- Co2La2Sb (C2/c, #15): ML-r²SCAN imaginary part of the interband dielectric function at 1.5 eV 23.9
- NpCrO4 (Pbcn, #60): ML-r2SCAN+U elastic stiffness constant C66 86.2 GPa
- ordered MgIn1.5Ga0.5 (Pmm2, #25): ML-r²SCAN resistivity–mean free path product along the worst axis 10.6 ×10⁻¹⁶ Ω m²
- InMg2Si (P2_1/m, #11): ML-r²SCAN lowest principal unscreened plasma frequency 4.30 eV
- SnSc2Ir4Mg (P4/mmm, #123): ML-r²SCAN ratio of absorption cross-section to particle volume for a small sphere suspended in water at wavelengths of 400 to 700 nm 17.3 μm²/μm³
- CuCaBaGe2Si (Fmmm, #69): ML-r²SCAN square root of the mean-square Fermi velocity 3.92 ×10⁵ m/s
- In2Y2B2O9 (Pbca, #61): ML-PBEsol+U high-frequency polarizability α_∞ 21.0 Å³ per formula unit
- BeBaH4 (P4_2/nmc, #137), calculated at 300 K: ML-r²SCAN percent of heat-carrying phonon scattering due to four-phonon processes 9.7